Within ML-r²SCAN, Sc4AsS3 (Pm-3m) is found to have a predicted band-gap energy of 0.0 eV.
Within ML-r²SCAN, the (110) surface of Mn2RuGe (F-43m) is found to have a r²SCAN adsorption energy of CO of -2.0 eV.
AlHfOxNy glass (Al:Hf = 54:46, O:N = 82:18) was studied in ML-r2SCAN with HSE06's shift (remark: a learned potential made the glass; this method failed a lab check), where its predicted Tauc bandgap Eg equals 4.4 eV.
amorphous Si61Na27Ba9P3 oxide was studied in ML-r2SCAN+rVV10 (remark: a learned potential made the glass), where its density ρ equals 2.7 g cm⁻³.
Within ML-r2SCAN+rVV10 with HSE06 band edges, sodium chloride (100) (Fm-3m) on cadmium cyanamide (01-12) (R-3m) is found to have a valence band offset of the film with respect to the substrate of -2.0 eV.
Al0.81Na0.14Si0.05O1.385 glass was studied in ML-r2SCAN+rVV10 (remark: a learned potential made the glass), where its density ρ equals 2.9 g cm⁻³.
The (10-1) surface of SrNd6Ge6O23 (P21/c) was studied in ML-r²SCAN (remark: 4f levels left out), where its ionization energy equals 6.0 eV.
Within ML-DD-RSH-CAM, arsenic substituting for silicon in Cu1 P3 Si2 (Cc) (remark: further charges may be stable) is found to have an ε(+1/0) − Ev of 0.9 eV.